About these data: all values are estimated by a machine-learned model of the named method and are neither calculated nor measured. Some random noise has been added.

The value we adopt for the ML-estimated r2SCAN segregation energy (dopant energy at the best interface site minus that inside the semiconductor) of an interface between TiB2 (AlB2 type) and Ge(001) containing one Al atom in an interstitial position (remark: an idealized interface) is about -2.6 eV.
Applied to Hf2Cu on Si(110) with Al occupying one Si site at the interface (remark: an idealized interface), ML-estimated r2SCAN gives the interfacial dopant segregation energy as -0.67 eV.
With exchange and correlation described by ML-estimated HSE06, the binding energy for a single Ga atom replacing Si next to the Co_Si substitutional defect in SiGe, ordered as zinc blende (the real alloy is random) (remark: all defects neutral) is about 0.6 eV.
In ML-estimated r2SCAN, the film-substrate work of separation (including relaxation, with the impurity remaining on the surface where it is more stable) associated with Mo(110) deposited over S at a coverage of 1.00 ML on Sr-ended orthorhombic perovskite-type SrZrO3(101) (remark: not checked against measurements) is about 0.5 J/m².
With exchange and correlation described by ML-estimated r2SCAN, the film-substrate work of separation (including relaxation, with the impurity remaining on the surface where it is more stable) for a film of Ir(111) on B-type pentoxide-type Ta2O5(110) with 8.2e14 atoms/cm² of O at the interface (remark: not checked against measurements) is 0.1 J/m2.
